| compound | symmetry | theory | bulk resistivity at room temperature [micro-ohm cm] |
|---|---|---|---|
| PaBeSi | P-6m2, no. 187 | ML-PBEsol | 26.8 |